{"compound": "monoclinic Al2NbTe6", "space_group": "No. 12", "method": "ML-r²SCAN+rVV10", "bulk modulus [GPa]": 22}
{"compound": "hexagonal Sr18Ti6MnGe4", "space_group": "No. 187", "method": "ML-DFT-r2SCAN", "bulk modulus [GPa]": 26}
{"compound": "cubic Ca3Rh6Si2", "space_group": "No. 229", "method": "ML-DFT-r2SCAN", "bulk modulus [GPa]": 126}
{"compound": "tetragonal Ba14Ca21PuSbAs21", "space_group": "No. 107", "method": "ML-r²SCAN+rVV10", "bulk modulus [GPa]": 36}
{"compound": "monoclinic MnRh8Pt2", "space_group": "No. 12", "method": "ML-DFT-r2SCAN", "bulk modulus [GPa]": 253}
{"compound": "monoclinic La3Cu4Zn7", "space_group": "No. 12", "method": "ML-DFT-r2SCAN", "bulk modulus [GPa]": 75}
{"compound": "tetragonal AgRhGa2", "space_group": "No. 123", "method": "ML-DFT-r2SCAN", "bulk modulus [GPa]": 136}
{"compound": "cubic KLi2Sb", "space_group": "No. 225", "method": "ML-DFT-r2SCAN", "bulk modulus [GPa]": 22}
{"compound": "monoclinic Li3Cd2IrO6", "space_group": "No. 12", "method": "ML-DFT-r2SCAN", "bulk modulus [GPa]": 95}
{"compound": "monoclinic Hf5U3Ti10Si12", "space_group": "No. 8", "method": "ML-DFT-r2SCAN", "bulk modulus [GPa]": 132}
{"compound": "tetragonal Sr6Ti4Zn9CoSn3Pd13", "space_group": "No. 107", "method": "ML-DFT-r2SCAN", "bulk modulus [GPa]": 88}
{"compound": "rhombohedral Gd16Bi15PO48", "space_group": "No. 146", "method": "ML-DFT-r2SCAN", "bulk modulus [GPa]": 73}
{"compound": "orthorhombic Nb6Co4NiAu5", "space_group": "No. 71", "method": "ML-DFT-r2SCAN", "bulk modulus [GPa]": 177}
{"compound": "CsMg10Ga2Au16", "space_group": "P-1", "method": "ML-DFT-r2SCAN", "bulk modulus [GPa]": 62}
{"compound": "Li4NiHfO6", "space_group": "C2", "method": "ML-DFT-r2SCAN", "bulk modulus [GPa]": 111}
{"compound": "monoclinic LuBiO4", "space_group": "No. 14", "method": "ML-DFT-r2SCAN", "bulk modulus [GPa]": 136}
{"compound": "Ni3Zn2Al", "space_group": "P4/mmm", "method": "ML-DFT-r2SCAN", "bulk modulus [GPa]": 169}
{"compound": "hexagonal BaNiAl", "space_group": "No. 189", "method": "ML-DFT-r2SCAN", "bulk modulus [GPa]": 36}
{"compound": "HfRhAu", "space_group": "I4mm", "method": "ML-DFT-r2SCAN", "bulk modulus [GPa]": 180}
{"compound": "monoclinic Co3NbO8", "space_group": "No. 9", "method": "ML-r²SCAN+U", "bulk modulus [GPa]": 144}
{"compound": "monoclinic C8H4K2O4", "space_group": "No. 14", "method": "ML-r²SCAN+rVV10", "bulk modulus [GPa]": 17}
{"compound": "tetragonal Nb7Zr", "space_group": "No. 123", "method": "ML-DFT-r2SCAN", "bulk modulus [GPa]": 160}
{"compound": "BaRhMg", "space_group": "C2/m", "method": "ML-DFT-r2SCAN", "bulk modulus [GPa]": 32}
{"compound": "tetragonal ZrMnPd2Ir2Al2", "space_group": "No. 115", "method": "ML-DFT-r2SCAN", "bulk modulus [GPa]": 191}
{"compound": "monoclinic SrMgAlSn2", "space_group": "No. 12", "method": "ML-DFT-r2SCAN", "bulk modulus [GPa]": 41}
{"compound": "orthorhombic CaAl4O6", "space_group": "No. 25", "method": "ML-r²SCAN+U", "bulk modulus [GPa]": 92}
{"compound": "tetragonal Ce3AgAs3Se4", "space_group": "No. 129", "method": "ML-DFT-r2SCAN", "bulk modulus [GPa]": 66}
{"compound": "Sr3Ge4Au2", "space_group": "C2/m", "method": "ML-DFT-r2SCAN", "bulk modulus [GPa]": 55}
{"compound": "InV2Pb4", "space_group": "Cmmm", "method": "ML-DFT-r2SCAN", "bulk modulus [GPa]": 45}
{"compound": "trigonal Ba2Zn6In", "space_group": "No. 164", "method": "ML-DFT-r2SCAN", "bulk modulus [GPa]": 41}
{"compound": "cubic Cs2CdMn(CN)6", "space_group": "No. 225", "method": "ML-DFT-r2SCAN", "bulk modulus [GPa]": 41}
{"compound": "orthorhombic Bi14PdPt4Se15", "space_group": "No. 63", "method": "ML-r²SCAN+rVV10", "bulk modulus [GPa]": 51}